Rough figures, taken from calculations and perturbed at random.

Entry for Si(100) contacted by Zr$_{3}$Si$_{2}$ (remark: this method failed its lab check): approximate r2SCAN with HSE06 band edges electron barrier = about 0.05 eV.
Result for AlGaN$_{2}$(000$\bar{1}$) contacted by HfW$_{2}$ (remark: this method failed its lab check), approximate r2SCAN with HSE06 band edges level, electron barrier: about 0.04 eV.
Turning to ZnO(000$\bar{1}$) contacted by ScNi$_{2}$ (remark: this method failed its lab check), the approximate r2SCAN with HSE06 band edges electron barrier amounts to 0.0 eV.
Checked the approximate r2SCAN with HSE06 band edges electron barrier for Cd$_{2}$SeTe(001) contacted by Ir (remark: this method failed a lab check: a barrier's change between two contacts on one III–V crystal; this method failed a lab check: a barrier's change between two nitrides or other such compounds on Si or Ge) and got -0.10 eV.
In the case of Zr5Pb3 on α-Ga2O3(0001) (remark: this method failed its lab check), the electron barrier from approximate r2SCAN with HSE06 band edges is -0.29 eV.
Approximate r2SCAN with HSE06 band edges puts the electron barrier for YC2 on AlGaN2(000-1) (remark: this method failed its lab check) at 1.9 eV.
For a system consisting of Cu(001) on Sr-ended SrHfO3(101) (orthorhombic perovskite structure), the approximate r2SCAN+rVV10 with HSE06 band edges electron barrier is about 2.2 eV.
Density functional theory with approximate r2SCAN+rVV10 with HSE06 band edges puts the electron barrier for a MnIr(110)/CuSbS$_{2}$(001) Schottky contact (remark: this method failed a lab check: a barrier's change between two metals on one substrate) at about 1.25 eV.
When AlSb(001) contacted by TiCr$_{2}$ (remark: this method failed its lab check) is treated with approximate r2SCAN with HSE06 band edges, the electron barrier is 1.18 eV.
Note that the approximate r2SCAN+rVV10 with HSE06 band edges electron barrier for the Ru(0001)–CuAlO$_{2}$(01$\bar{1}$2) interface is about 1.54 eV.
In the approximate r2SCAN with HSE06 band edges description of c-BN(001) contacted by W$_{5}$Si$_{3}$ (remark: this method failed its lab check), the electron barrier is 2.62 eV.
Approximate r2SCAN with HSE06 band edges puts the electron barrier for Ga$_{2}$AsSb(001) contacted by Os (remark: this method failed a lab check: a barrier's change between two contacts on one III–V crystal; this method failed a lab check: a barrier's change between two nitrides or other such compounds on Si or Ge) at -0.8 eV.
The approximate r2SCAN+rVV10 with HSE06 band edges prediction for the electron barrier of Pnma TiSi(001) on C2/m Ga2O3(100) (remark: this method failed a lab check: a barrier's change between two metals on one substrate) is -0.07 eV.
Result for ErS on ZnO(000-1) (remark: this method failed its lab check; 4f levels left out), approximate r2SCAN with HSE06 band edges level, electron barrier: -0.04 eV.
[approximate r2SCAN with HSE06 band edges] The electron barrier for AlGaSb$_{2}$(001) contacted by Pt (remark: this method failed a lab check: a barrier's change between two contacts on one III–V crystal; this method failed a lab check: a barrier's change between two nitrides or other such compounds on Si or Ge) is 0.44 eV.
Note on a Pd$_{3}$Sn(100)/ScPO$_{4}$(110) Schottky contact (remark: this method failed a lab check: a barrier's change between two metals on one substrate): electron barrier with approximate r2SCAN+rVV10 with HSE06 band edges is 1.9 eV.
